# A fitted model's guesses (not first-principles results)

At the ML-HSE06 hybrid DFT level, NpCs3O2Br4 (No. 15) shows an optical permittivity ε_opt of 2.8.

According to ML-PBEsol+U, Tl3UF7 (Cm) has an optical permittivity ε_opt of 3.3.